{"compound": "HfPb3S8", "space_group": "No. 186", "method": "ML-HSE06+D3", "predicted band gap [eV]": 0.83}
{"compound": "RhPt3Al", "space_group": "No. 63", "system": "neutral Al vacancy, Al-rich conditions", "method": "ML-r²SCAN", "defect formation enthalpy ΔH_f [eV]": 3.66}
{"compound": "CrGe2(101) slab", "space_group": "No. 70", "method": "ML-r²SCAN+rVV10", "work function Φ [eV]": 4.47}
{"compound": "CsBiO2", "space_group": "No. 15", "method": "ML-r²SCAN", "low-frequency dielectric constant": 11.2}